These calculated values have been blurred a little, so none is exact

compound	system	method	association energy (Fermi level at the host's own trapped hole's level, positive if bound) [eV]
monoclinic HfO2	substitutional Sn impurity at the Hf site complexed with Cu in an interstitial position	approximate HSE	0.22